Learned estimates of DFT results for possibly hypothetical materials (not simulated directly):

Formula  Space group  Method  Predicted energy gap [eV]
HfCo₂Se₄  C2/c, #15  ML-HSE06+D3  1.11
Ga16SiPo4Ge3Sb8  I-42m  ML-DFT-HSE06  0.63
Mo₄Ni₃Al₂LiO₁₈  P1̄, #2  ML-DFT-HSE06  1.26
Au₄Sr₂Na  R3̄m, #166  ML-DFT-HSE06  0.00